Task: estimate the ML-r2SCAN+rVV10 result for the (110) face of Ti4ZrMg5O15 (P4, tetragonal).
Answer: surface formation energy 1.30 J m⁻²

Q: What does ML-r2SCAN+rVV10 give for Cs2KScCl6 (Pmmm)?
A: The ΔH_f is -2.47 eV/atom.

Task: estimate the ML-r2SCAN with hybrid band edges result for the WSe2 monolayer/a-Pr2O3 interface (remark: a learned potential made the glass; this method failed a lab check; 4f levels left out).
Answer: band offset CBM(insulator) − CBM(semiconductor) 2.82 eV

Task: estimate the ML-HSE result for the (001) face of CrGa2YO6 (C2/c, monoclinic) (from the bulk band edges).
Answer: ionization potential (IP) 6.76 eV